| Compound | Space group | Functional | Predicted VBM–CBM gap [eV] |
|---|---|---|---|
| Cs3Sr2H7 | I4/mmm | ML-HSE06 | 3.84 |
| Ba2BiHfO6 | I4/m | ML-HSE06 | 0.00 |
| Li8LaNpO10 | R-3 | ML-HSE06 | 3.20 |
| Mg3TeS2F18 | Fm-3m | ML-HSE06 | 5.60 |
| Co6Cu3NiSe10 | P4/mmm | ML-HSE06 | 0.00 |
| Zn3SnO2F6 | P2/m | ML-HSE06 | 4.06 |
| K3Pb4FeF12 | I-42m | ML-HSE06 | 3.60 |
| CdBeSe2 | I-42d | ML-HSE06 | 2.83 |